Estimated by a model fitted to DFT

We ran ML-predicted r²SCAN+rVV10 on Ti(0001) on PdSi(111) (MnP structure) (remark: this method has passed no lab check, and failed one on pairs that react) and found that its separation work is 4.06 J/m². When P42/mnm CrO2(100) on P3121 GeO2(01-11) is calculated with ML-predicted r²SCAN+rVV10 (remark: this method failed a lab check: work of separation), the ideal work of separation (W$_{sep}$) is 1.88 J/m². We ran ML-predicted r²SCAN+rVV10 on a cubic MgPd (100)/tetragonal YPO$_4$ (110) stack (remark: this method failed a lab check: work of separation) and found that its ideal work of separation (W$_{sep}$) is 0.99 J/m². When an orthorhombic PdSi (011)/cubic C (111) stack is calculated with ML-predicted r²SCAN+rVV10 (remark: this method failed a lab check: work of separation), the ideal work of separation (W$_{sep}$) is 3.7 J/m². We ran ML-predicted r²SCAN+rVV10 on a cubic SrPd$_2$ (100)/hexagonal WS$_2$ (0001) stack (remark: this method failed a lab check: work of separation) and found that its ideal work of separation (W$_{sep}$) is 1.08 J/m². When a hexagonal Ta$_4$AlC$_3$ (0001)/TiSi2-type RuAl$_2$ (001) stack is calculated with ML-predicted r²SCAN+rVV10 (remark: this method failed a lab check: work of separation), the ideal work of separation (W$_{sep}$) is 4.43 J/m². We ran ML-predicted r²SCAN+rVV10 on a L10 NbIr (100)/tetragonal SrS$_2$ (112) stack (remark: this method failed a lab check: work of separation) and found that its ideal work of separation (W$_{sep}$) is 3.13 J/m². When a bcc Cr (111)/cubic TbHg (110) stack is calculated with ML-predicted r²SCAN+rVV10, the ideal work of separation (W$_{sep}$) is 2.87 J/m².